Surrogate-model predictions for real and hypothetical materials:

At the ML-r2SCAN+rVV10, quasi-harmonic to first order level, CdZnS2 in P3m1 shows an average linear CTE at room temperature (r2SCAN) of 5.4 ×10⁻⁶ K⁻¹.

At the ML-r2SCAN, quasi-harmonic to first order level, Na9Ca3ClO18 in I-42d shows an average linear CTE at room temperature (r2SCAN) of 24.8 ×10⁻⁶ K⁻¹.

At the ML-r2SCAN, quasi-harmonic to first order level, Mg4Zn4RuPt2 in P1 shows an average linear CTE at room temperature (r2SCAN) of 14.1 ×10⁻⁶ K⁻¹.

According to ML-DFT-r2SCAN, LaPd2 in P6/mmm has an αV/3 at room temperature of 11.5 ×10⁻⁶ K⁻¹.